Estimated by a model fitted to DFT

Calculations on Ba on Hf's site next to interstitial Na in monoclinic HfO2 with ML-estimated HSE06 yield a binding energy with the Fermi level at mid-gap of 0.72 eV.
With ML-predicted r2SCAN, we obtain for the I_O-V_O pair carrying total charge +3 in Al2O3 (corundum) a migration barrier of 2.86 eV.
With ML-estimated HSE06, we obtain for the B_Si-Cl_i complex in silicon a binding energy (positive if they attract) (between neutral defects) of 1.84 eV.
Calculations on the nearest-neighbour pair of F at a site normally held by C and F occupying one C site in 4H-SiC with surrogate HSE06 yield a binding energy (positive if they attract) (between neutral defects) of 2.36 eV.
With ML-predicted r2SCAN, we obtain for interstitial Co diffusion in GaN (P63mc) (wurtzite, charge +3) a migration barrier of 1.78 eV.
With surrogate r2SCAN, we obtain for Re migration by the interstitial mechanism in ZrO2 (P42/nmc) (tetragonal, charge +3) an activation energy for migration of 2.4 eV.
Calculations on the first-neighbour pair formed by the Br-on-S substitution and substitutional Al on the Zn site in zinc-blende ZnS with ML-predicted HSE06 yield a binding energy (positive if they attract) (Fermi level at mid-gap) of -0.49 eV.
Calculations on the nearest-neighbour pair of Y substituting for Ga and one P atom in place of a host O atom in crystalline InGaZnO4, with Ga and Zn ordered in rows with ML-HSE06 yield a E_B (neutral) of 0 eV.